Values estimated by a neural network

Formula	Symmetry	Case	Method	Remark	Result
ZnGeTeS6	P42nm	(100) surface	ML-r2SCAN	-	ionisation energy 6.05 eV
crystalline Ta3ScN4 on top of Al2O3, interfacial oxygen 2 nm⁻²	-	-	ML-r2SCAN	a learned potential made the glass; this method failed a lab check	EWF 4.66 eV
Sr4PdTc3O12	C2/c	-	ML-r2SCAN	without LO-TO splitting	top zone-centre optical mode 774 cm^-1
interface between Pt(001) and Ti-terminated Ti2GaC(0001)	-	-	ML-r2SCAN+rVV10	this method failed a lab check	work of separation 6.39 J/m2